| Compound | Functional | Remark | Effective work function [eV] |
|---|---|---|---|
| largely disordered SiW/a-ZrO2 interface | ML-r2SCAN | a learned potential made the glass; this method failed a lab check | 4.00 |
| SnZr/a-HfO2 interface | ML-r2SCAN | a learned potential made the glass; this method failed a lab check | 3.67 |
| NiPb/a-ZrO2 interface | ML-r2SCAN | a learned potential made the glass; this method failed a lab check | 4.19 |
| Hf3Mg/a-HfO2 interface | ML-r2SCAN | a learned potential made the glass; this method failed a lab check | 3.37 |
| largely disordered CdTc on amorphous ZrO2 | ML-r2SCAN | a learned potential made the glass; this method failed a lab check | 3.91 |
| largely disordered Pt3Y/a-ZrO2 interface, with 4.5 O/nm² at the interface | ML-r2SCAN | a learned potential made the glass; this method failed a lab check | 4.85 |
| W3Cr/a-ZrO2 interface | ML-r2SCAN | a learned potential made the glass; this method failed a lab check | 4.04 |
| Tl3Sn/a-HfO2 interface, with 2 O/nm² at the interface | ML-r2SCAN | a learned potential made the glass; this method failed a lab check | 4.59 |
| crystalline Ta3HfN4/a-HfO2 interface | ML-r2SCAN | a learned potential made the glass; this method failed a lab check | 4.45 |
| W3Mo/a-ZrO2 interface, with 7 O/nm² at the interface | ML-r2SCAN | a learned potential made the glass; this method failed a lab check | 4.23 |
| crystalline HfLuN2/a-Al2O3 interface, with 7 O/nm² at the interface | ML-r2SCAN | a learned potential made the glass; this method failed a lab check | 4.44 |
| RhRe/a-HfO2 interface | ML-r2SCAN | a learned potential made the glass; this method failed a lab check | 4.42 |